Approximate values from a learned model for real and hypothetical materials (not simulated directly)

1. Nb2Ge5 in Imma, No. 74: ML-r2SCAN meta-GGA estimated energy gap 0.00 eV
2. ordered Mg0.5Zn0.5S in Pca2_1, No. 29: ML-r2SCAN meta-GGA estimated energy gap 3.41 eV